Task: estimate the ML-r²SCAN result for RuIr₃Ga₄ (I4/mmm, no. 139).
Answer: wavelength of the reflectance dip 595 nm

Task: estimate the ML-r²SCAN result for TiPd₄Al₅ (P4/mmm, no. 123).
Answer: wavelength of the reflectance dip 423 nm

Q: What does ML-r2SCAN+rVV10 give for NbS3 (P21/m)?
A: The wavelength of the reflectance dip is 511 nm.

Task: estimate the ML-r²SCAN result for GeMo₃Pt₉W₃ (Fmm2, no. 42).
Answer: wavelength of the reflectance dip 545 nm

Q: What does ML-r²SCAN give for Ru₂AgC (P6₃/mmc, no. 194)?
A: The wavelength of the reflectance dip is 448 nm.

Q: What does ML-r²SCAN give for Nb₃Re₂Pd (Cmmm, no. 65)?
A: The wavelength of the reflectance dip is 439 nm.

Task: estimate the ML-r²SCAN result for Zr₆Zn₃Co₂Au₇ (Pc, no. 7).
Answer: wavelength of the reflectance dip 585 nm

Q: What does ML-r²SCAN give for Sr₂Pd₂Cu (C2/c, no. 15)?
A: The wavelength of the reflectance dip is 464 nm.

Task: estimate the ML-r²SCAN result for Y8Sb3TeS4 (R-3m).
Answer: wavelength of the reflectance dip 603 nm

Q: What does ML-r2SCAN+rVV10 give for Y₄Er₂Hg₂C (I4̄m2, no. 119)?
A: The wavelength of the reflectance dip is 525 nm.

Q: What does ML-r²SCAN give for Ti₃PtAu₂Al₃ (P6̄2m, no. 189)?
A: The wavelength of the reflectance dip is 446 nm.

Q: What does ML-r²SCAN give for Mg₂Pt₂In₃Ge (Cm, no. 8)?
A: The wavelength of the reflectance dip is 547 nm.